# ML estimates for possibly hypothetical materials (not first-principles results)

When tetragonal Pd2Sb2In in P4/mbm, tetragonal is calculated with ML-r²SCAN, the ε2^inter(0.5 eV) is 80.
We ran ML-r²SCAN on triclinic CuSc2Al6 in P1, triclinic and found that its ε2^inter(0.5 eV) is 73.